Surrogate-model predictions for possibly hypothetical materials:

Calculations on Cs vacancy in Cs2Au2SnSe4 in P-1 with ML-HSE06 hybrid DFT (remark: further charges may be stable) yield an acceptor level (0/-) above Ev of 0.28 eV.

With ML-r2SCAN+rVV10, we obtain for As-Ge-Se glass (37 at.% Ge and 20 at.% Se, balance As) (remark: a learned potential made the glass) a formation energy relative to the pure elements of 0.03 eV/atom.

Calculations on the SrMg₂Bi₂(0001) (P3̄m1)/TlErS₂(0001) (R3̄m) interface with ML-r2SCAN+rVV10 (remark: this method failed a lab check) yield a work of separation per unit area of 0.34 J m-2.

With ML-r2SCAN meta-GGA, we obtain for SrMg₂P₂O₈ in I4₁cd, no. 110 (at 300 K) a monoisotopic lattice thermal conductivity of 1.71 W m-1 K-1.

Calculations on aluminum titanium niobium oxide glass (Ti/(Al+Ti+Nb) = 0.26, Nb/(Al+Ti+Nb) = 0.2) with ML-r2SCAN with HSE06's shift (remark: a learned potential made the glass; this method failed a lab check) yield a predicted Tauc gap of 4.25 eV.

Calculations on the As₂S₃(010) (P2₁/c)/PbSb₂O₆(112̄0) (P3̄1m) heterointerface with ML-r2SCAN+rVV10 with HSE06 band edges yield a valence band offset of the film with respect to the substrate of 0.95 eV.

Calculations on Hf3Sn on amorphous Al2O3 with ML-r2SCAN meta-GGA (remark: a learned potential made the glass) yield an unrelaxed W_sep of 1.91 J m-2.

Calculations on a copper interstitial defect in BeCN₂ in I4̄2d, no. 122 (in the growth that favours it most) with ML-r2SCAN with HSE06 band edges (remark: further charges may be stable) yield a midgap formation energy of 3.71 eV.

Calculations on AlHfSiON glass (28.9 at.% Al, 8.1 at.% Hf, 5.5 at.% Si, 31 at.% O and 26.4 at.% N) with ML-r2SCAN with HSE06's shift (remark: a learned potential made the glass; this method failed a lab check) yield a predicted Tauc gap of 4.21 eV.

Calculations on SrZnF4 in I4/mcm with ML-r2SCAN meta-GGA yield an ion-clamped dielectric constant of 2.20.

Calculations on Li(110) in contact with rhombohedral perovskite-structured LaAlO₃(112̄0) with ML-r2SCAN+rVV10 (remark: this method failed a lab check) yield an interface separation energy of 1.26 J m-2.

Calculations on the β-Al₀.₅In₀.₂₅Ga₁.₂₅O₃–β-Al₁.₅In₀.₂₅Ga₀.₂₅O₃ heterointerface, pseudomorphic on β-AlGaO₃(2̄01) with an ML model of a dielectric-dependent hybrid + spin-orbit coupling (remark: this method failed a lab check) yield a conduction band offset of the second layer with respect to the first layer of 0.76 eV.

With ML-HSE06 + spin-orbit coupling, we obtain for Al0.75Ga0.25As0.9375P0.0625/Al0.9375Ga0.0625As0.375P0.625 on GaSb(001) (remark: this method failed a lab check) a conduction band offset of the second layer with respect to the first layer of -0.20 eV.

Calculations on the (111) face of La₆Pt₅Au in C2/m, no. 12 with ML-r2SCAN meta-GGA yield a surface energy σ of 0.83 J m-2.

With ML-HSE06 hybrid DFT, we obtain for the (10-1) surface of Na3PO4 in C2/c (from the bulk band edges) an IP of 6.02 eV.

Calculations on PtCOI2 in C2/c with ML-r2SCAN+rVV10 yield a predicted E_gap of 1.35 eV.